Rough figures, taken from calculations and perturbed at random

Crystal; Space group; Case; Functional; Remark; Result
m-hafnium oxide; -; Sr-Ti pair (Sr_{Hf}–Ti_{Hf}); approximate HSE06; -; binding energy (positive if they attract) (Fermi level at the conduction band's bottom) -0.55 eV
hexagonal gallium nitride; -; Fe-Be pair (Fe_{Ga}–Be_{i}); approximate HSE06; -; binding energy (positive if they attract) (Fermi level at the valence band's top) 0.83 eV
w-aluminum nitride; -; B-Zr pair (B_{Al}–Zr_{Al}); approximate HSE06; some electrons of B_Al–Zr_Al(-2) may be the host's own; transition level above valence band (-1/-2) 5.68 eV
β-gallium oxide; C2/m; S-vacancy pair (S_{O}–V_{Ga}); approximate HSE06; "S_O–v_Ga can rearrange into a lower defect; v_Ga can rearrange into a lower defect"; binding energy (positive if they attract) (S_O(0) + v_Ga(-1) → S_O–v_Ga(-1)) 2.86 eV
4H-silicon carbide; -; P-C pair (P_{Si}–C_{i}); approximate HSE06; -; transition level above valence band (+3/+2) -0.04 eV
diamond cubic Si; Fd-3m; In on Si's site next to P on Si's site; approximate HSE06; -; binding energy (positive if they attract) (between neutral defects) 1.85 eV
c-indium oxide; -; Zr-F pair (Zr_{In}–F_{i}); approximate HSE06; F_i can rearrange into a lower defect; binding energy (positive if they attract) (Fermi level at mid-gap) 1.16 eV
β-silicon nitride; -; Mn interstitial migration, doubly positive, unpaired electrons: 5; approximate r2SCAN; -; migration barrier (along [0 0 1]) 0.54 eV
zinc-blende GaAs; F-43m; B on Ga's site next to O on As's site; approximate HSE06; -; transition level above valence band (+1/-1) 0.41 eV
rutile germanium dioxide; -; Sb-vacancy pair (Sb_{Ge}–V_{Ge}); approximate HSE06; "the host may rearrange around Sb_Ge–v_Ge(+3); a lower state of Sb_Ge–v_Ge(+3) may be missing; the host may rearrange around Sb_Ge–v_Ge(+1)"; transition level above valence band (+3/+1) 0.13 eV
α-Al2O3; R-3c; F on O's site next to Mg on Al's site; approximate HSE06; -; binding energy (positive if they attract) (between neutral defects) 8.81 eV
alpha-quartz SiO2; P3221; P on Si's site next to a vacancy of Si; approximate HSE06; "P_Si–v_Si(-3) may not be converged; v_Si(-4) may not be converged"; binding energy (positive if they attract) (P_Si(+1) + v_Si(-4) → P_Si–v_Si(-3)) 4.71 eV
zinc blende boron nitride; -; O-vacancy pair (O_{N}–V_{N}); approximate HSE06; "O_N–v_N can rearrange into a lower defect; v_N can rearrange into a lower defect"; binding energy (positive if they attract) (between neutral defects) 3.23 eV
InGaZnO4; P2/m; Zr migration by the interstitial mechanism, ordered crystalline, charge +4; approximate HSE06; In r2SCAN a form with the displaced host atom further from the guest, or the host further rearranged, lies up to 0.9 eV below the lowest compact form; migration barrier (along [0 1 0]) 1.53 eV
ordered Hf0.5Zr0.5O2; Pc; La-Ta pair (La_{Hf}–Ta_{Hf}), an ordered alloy; approximate HSE06; some electrons of La_Hf–Ta_Hf(-3) may be the host's own; transition level above valence band (-2/-3) 4.71 eV
monoclinic ZrO2; P21/c; Al on Zr's site next to Mg on Zr's site; approximate HSE06; "the host may rearrange around Al_Zr–Mg_Zr(+1); the host may rearrange around Mg_Zr(+1)"; binding energy (positive if they attract) (Al_Zr(0) + Mg_Zr(+1) → Al_Zr–Mg_Zr(+1)) 1.46 eV